Approximate values: calculated results with some random noise added.

Approximate r2SCAN+rVV10 with HSE06 band edges | a bilayer with MoS2 on top of ZrNBr | electron barrier from ZrNBr into MoS2 | about 0.35 eV
Approximate DFT-HSE06 binding energy E_b (positive if bound) for neutral pair from neutral constituents for a substitutional arsenic atom neighboring a substitutional boron atom in diamond-cubic germanium (Fd-3m): 0.6 eV.
In the approximate DFT-r2SCAN description of interstitial vanadium diffusion in zinc-blende gallium arsenide (F-43m, charge state +2, unpaired electrons: 3), the three-dimensional migration energy is about 1.32 eV.
Turning to the GaSb–MgSTe (50% Te) heterointerface, pseudomorphic on GaSb(110) (remark: this method failed a lab check: barrier for electrons), the approximate HSE06+SOC electron barrier from GaSb into MgS0.5Te0.5 amounts to 0.31 eV.
The approximate DFT-r2SCAN value of the rigid work of separation for crystalline CuIr on top of a-HfSiO4 (remark: a learned potential made the glass) is about 1.05 J m-2.
